In4GaB3O12 (space group #40) by ML-r2SCAN and r2SCAN+rVV10 → static dielectric constant 10.1
Y2ZnMnO6 (space group #14) by ML-r2SCAN+U and HSE06 → static dielectric constant 19.1
SrLuMo2Cl8 (space group #82) by ML-r2SCAN+U and HSE06 → static dielectric constant 8.4
CrNbVO6 (space group #102) by ML-PBE0 → static dielectric constant 69
K4FeO3 (space group #2) by ML-r2SCAN+U+rVV10 and HSE06 → static dielectric constant 8.2
Te6O11Cl2 (space group #63) by ML-r2SCAN and r2SCAN+rVV10 → static dielectric constant 33.7
Sr5Bi3F (space group #164) by ML-r2SCAN and r2SCAN+rVV10 → static dielectric constant 21.3
silver sulfobromide (Ag3SBr) (space group #146) by ML-r2SCAN meta-GGA → static dielectric constant 12.9
Ba3BeSb2O9 (space group #194) by ML-r2SCAN meta-GGA → static dielectric constant 18.1
BaSr2Mn18O39 (space group #2) by ML-r2SCAN meta-GGA → static dielectric constant 15.6
MgCd4Te3Se2 (space group #15) by ML-HSEsol → static dielectric constant 9.4
Ba2LaLuGa2O8 (space group #4) by ML-r2SCAN meta-GGA → static dielectric constant 19.6
RbNbO2F2 (space group #7) by ML-r2SCAN+rVV10 → static dielectric constant 18.8
WO2(TiO3) (space group #11) by ML-r2SCAN+D4 → static dielectric constant 33.7
Ca4NiCo3Si8O24 (space group #1) by ML-r2SCAN+U and HSE06 → static dielectric constant 8.2
lithium sulphate (Li2SO4) (space group #14) by ML-r2SCAN meta-GGA → static dielectric constant 4.63
BaSc2O(BO3)2 (space group #155) by ML-r2SCAN+U and HSE06 → static dielectric constant 7.2
Dy5Ta2Nb3O20 (space group #139) by ML-PBE0 → static dielectric constant 43.9
K3Ti5Ga2Bi2SbO20 (space group #4) by ML-r2SCAN meta-GGA → static dielectric constant 22.4
PoTe15O48 (space group #148) by ML-HSE06 hybrid DFT → static dielectric constant 14.2
caesium bromide (CsBr) (space group #225) by ML-r2SCAN and r2SCAN+rVV10 → static dielectric constant 5.00
Mg4Te3Se (space group #31) by ML-r2SCANh → static dielectric constant 7.1
AuZn3RbS5 (space group #1) by ML-r2SCAN meta-GGA → static dielectric constant 10.4
AlGeAsO6 (space group P42nm) by ML-r2SCAN meta-GGA → static dielectric constant 11.1